{"formula": "trigonal Ba3Zn6As2P4", "sg": "P-3m1, #164", "xc": "ML-r2SCAN+rVV10", "bulk modulus B [GPa]": 63}
{"formula": "orthorhombic NdCo2In", "sg": "Pmma, #51", "case": "(1 0 2) facet", "xc": "an ML model of the study of adsorption in HSE06 (starting from r2SCAN's structures)", "CH3 adsorption energy (HSE06) [eV]": 0.26}
{"formula": "Nb2GeSe4 bilayer", "xc": "ML-r2SCAN+rVV10", "remark": "this method failed a lab check", "interfacial work of separation [J/m²]": 0.340}
{"formula": "rhombohedral KBiO3 (potassium bismuthate)", "sg": "R-3c, #167", "case": "(0001) facet", "xc": "ML-DFT-r2SCAN", "surface energy per unit area [J/m²]": 0.38}
{"formula": "triclinic AlGe2Au9", "sg": "P-1, #2", "xc": "ML-DFT-r2SCAN", "estimated electronic band gap [eV]": 0.00}
{"formula": "K(110) on ZrO2(100) (polar orthorhombic hafnia structure)", "xc": "ML-r2SCAN+rVV10", "remark": "this method failed a lab check", "ideal work of separation (W_sep) [J/m²]": 0.61}
{"formula": "KBr(001) (rock salt type)/Cd(0001) interface", "xc": "ML-r2SCAN+rVV10 with HSE06 band edges", "Schottky barrier height for electrons [eV]": 2.37}
{"formula": "amorphous Si78La17Ti5 oxide", "xc": "an ML model of a learned potential", "ρ [g cm⁻³]": 2.91}